A fitted model's guesses for possibly hypothetical materials

| Crystal | Space group | System | Method | Migration barrier [eV] |
|---|---|---|---|---|
| Ba2Ti7O16 | R-3 | Ba migration by the vacancy mechanism, charge: 2, path: the easiest | ML-HSE06 on a learned potential's paths | 1.42 |
| KNaZnIn2O5 | P3m1, trigonal | indium diffusing interstitially, ion charge: 2, path: the easiest | ML-HSE06 on a learned potential's paths | 0.72 |
| CdV2O6 | C2/m, monoclinic | cadmium diffusing interstitially, ion charge: 2, path: the easiest | ML-HSE06 on a learned potential's paths | 0.37 |
| Sc3RhB2 | P63/mmc, hexagonal | boron diffusing interstitially, path: the easiest | ML-r2SCAN on a learned potential's paths | 0.95 |
| Cd2Ge2AsP3 | C2, monoclinic | cadmium vacancy (V(Cd)) diffusion, ion charge: 2, path: the easiest | ML-r2SCAN on a learned potential's paths | 0.91 |
| CdMgSe2 | R3m | Mg migration by the vacancy mechanism, charge: 2, path: the easiest | ML-r2SCAN+rVV10 on a learned potential's paths | 0.91 |
| Mg4Pd3Au | R-3m | Mg migration by the vacancy mechanism, path: the easiest | ML-r2SCAN on a learned potential's paths | 0.75 |
| Li2Ti3VN6 | C2/m | N migration by the interstitial mechanism, path: the easiest | ML-r2SCAN on a learned potential's paths | 0.87 |
| LiY2AgS4 | P2/m, monoclinic | yttrium vacancy (V(Y)) diffusion, ion charge: 2, path: the easiest | ML-r2SCAN+rVV10 on a learned potential's paths | 1.27 |
| Ba5In2Sb | I4/mcm, tetragonal | barium diffusing interstitially, path: the easiest | ML-r2SCAN on a learned potential's paths | 0.17 |
| SrWS4 | I41/a, tetragonal | strontium vacancy (V(Sr)) diffusion, ion charge: 2, path: the easiest | ML-HSE06 on a learned potential's paths | 1.25 |
| BaZrNb2O8 | P-3m1, trigonal | barium diffusing interstitially, ion charge: 1, path: the easiest | ML-r2SCAN on a learned potential's paths | 0.83 |
| Zn4O3S | P-43m, cubic | zinc vacancy (V(Zn)) diffusion, ion charge: 2, path: the easiest | ML-r2SCAN on a learned potential's paths | 0.89 |
| HgGa4As4Se | R-3c | Hg migration by the vacancy mechanism, charge: 2, path: the easiest | ML-r2SCAN on a learned potential's paths | 0.92 |
| MgRh2S4 | Fd-3m, cubic | sulfur diffusing interstitially, path: the easiest | ML-r2SCAN on a learned potential's paths | 0.52 |
| τ-boride Co21Nb2B6 | - | cobalt vacancy (V(Co)) diffusion, path: the easiest | ML-r2SCAN on a learned potential's paths | 1.68 |
| Hf2MgTe3PtRh | P63/mmc, hexagonal | platinum vacancy (V(Pt)) diffusion, path: the easiest | ML-r2SCAN on a learned potential's paths | 2.03 |
| HfRhPdAl | F-43m | Pd migration by the vacancy mechanism, path: the easiest | ML-r2SCAN on a learned potential's paths | 1.12 |
| BaRaHo2Sc2Te8 | R3 | Te migration by the interstitial mechanism, path: the easiest | ML-HSE06 on a learned potential's paths | 0.44 |
| Cu2MnAsTe4 | I-4 | Cu migration by the vacancy mechanism, path: the easiest | ML-r2SCAN+rVV10 on a learned potential's paths | 0.65 |
| TiNb2AlN2 | P63/mmc | Al migration by the interstitial mechanism, path: the easiest | ML-r2SCAN on a learned potential's paths | 0.25 |
| La(HSO4)3 | P63, hexagonal | hydrogen vacancy (V(H)) diffusion, ion charge: 3, path: the easiest | ML-r2SCAN+U on a learned potential's paths | 1.12 |
| Hf7TiO16 | I-4m2 | O migration by the vacancy mechanism, charge: -2, path: the easiest | ML-r2SCAN on a learned potential's paths | 0.41 |
| KTi2N3 | Cmc21 | Ti migration by the interstitial mechanism, charge: 2, path: the easiest | ML-HSE06 on a learned potential's paths | 1.38 |
| SnZrO4 | P-4m2, tetragonal | oxygen vacancy (V(O)) diffusion, ion charge: -2, path: the easiest | ML-HSE06 on a learned potential's paths | 0.82 |
| NaFe3Al6Ge6O21(BO3)3F | R3m, rhombohedral | fluorine vacancy (V(F)) diffusion, ion charge: -1, path: the easiest | ML-r2SCAN+U on a learned potential's paths | 4.94 |
| Ba4HfTi3S12 | I4mm | S migration by the vacancy mechanism, charge: -2, path: the easiest | ML-HSE06 on a learned potential's paths | 0.64 |
| Sr2BeZrS5 | Cmc21, orthorhombic | sulfur vacancy (V(S)) diffusion, ion charge: -2, path: the easiest | ML-HSE06 on a learned potential's paths | 0.99 |
| Ca3MnCd6At2Br18 | P2, monoclinic | astatine diffusing interstitially, ion charge: -1, path: the easiest | ML-r2SCAN+rVV10 on a learned potential's paths | 0.42 |
| Ac4Si7Se3S14 | F-43m, cubic | silicon vacancy (V(Si)) diffusion, ion charge: 2, path: the easiest | ML-r2SCAN on a learned potential's paths | 1.62 |
| GdFeO3 | Pnma, orthorhombic | gadolinium vacancy (V(Gd)) diffusion, ion charge: 3, path: the easiest | ML-r2SCAN+U on a learned potential's paths | 3.49 |